ML estimates for real and hypothetical materials.

[ML-r2SCAN+rVV10] Pna21 BiInO3(010) on F-43m InSb(110) (remark: this method failed a lab check): separation work = 0.93 J/m²
[ML-DFT (r2SCAN)] Li₂B₃S₃NO₁₃ (P2₁/c): estimated band gap = 7.15 eV
[ML-HSE06 + spin-orbit coupling] interface of GaAs₁₋ₓSbₓ (x = 0.8125) with AlₓGa₁₋ₓSb (x = 0.9375) on In₀.₂₇₇Al₀.₇₂₃As(110) (remark: this method failed a lab check): conduction band step from GaAs₀.₁₈₇₅Sb₀.₈₁₂₅ to Al₀.₉₃₇₅Ga₀.₀₆₂₅Sb = -0.10 eV
[ML-r2SCAN+U+rVV10] RbCdTiCl₆ (Cc): valence-band hole effective mass = 16.8 mₑ
[ML-DFT (r2SCAN)] Sr₆PdAg₅ (221) (Cmmm): E_surf = 0.53 J/m²
[ML-DFT (r2SCAN)] GeO₂ (010) (C2/m): ionization potential (IP) = 8.12 eV
[ML-r2SCAN with HSE06 band edges] CdZnTe₂(001)/MgCu₂ interface (remark: this method failed a lab check): ΦBn = 0.41 eV
[ML-DFT-PBEsol] Ti₈SrO (041) (C222₁): E_surf = 1.59 J/m²